Surrogate-model predictions for possibly hypothetical materials (not simulated directly):

With ML-DFT (r2SCAN), we obtain for Hf2Au on Si(001) an interfacial energy of 0.41 J m⁻². With ML-DFT (r2SCAN), we obtain for c-BN(001) contacted by IrSi an interfacial energy of 4.03 J m⁻². With ML-DFT (r2SCAN), we obtain for InGaAs2(001) contacted by Ir an interfacial energy of 1.05 J m⁻². With ML-DFT (r2SCAN), we obtain for AlSb(001) contacted by Nb2AlC an interfacial energy of 1.10 J m⁻². With ML-DFT (r2SCAN), we obtain for CdSe(10-10) contacted by CoSi an interfacial energy of 1.89 J m⁻². With ML-DFT (r2SCAN), we obtain for 6H-SiC(0001) contacted by VZn3 an interfacial energy of 1.62 J m⁻². Calculations on AlGaSb2(001) contacted by CuAl with ML-DFT (r2SCAN) yield an interfacial energy of 1.00 J m⁻². With ML-DFT (r2SCAN), we obtain for Mg2Cu on GaN(10-10) an interfacial energy of 0.71 J m⁻². With ML-DFT (r2SCAN), we obtain for Ni3Si on diamond(110) an interfacial energy of 4.02 J m⁻². Calculations on GdSi on AlGaN2(10-10) with ML-DFT (r2SCAN) yield an interfacial energy of 0.83 J m⁻². With ML-DFT (r2SCAN), we obtain for Si(100) contacted by RuO2, with B segregated at the interface an interfacial energy of -3.86 J m⁻². With ML-DFT (r2SCAN), we obtain for Y2In on ZnO(000-1) an interfacial energy of -6.71 J m⁻².